ML-r²SCAN predicts that Ag3Mg2SbO6 (R-3c) (at 300 K) has a lattice thermal conductivity at a grain size of 100 nm of 10 W/mK.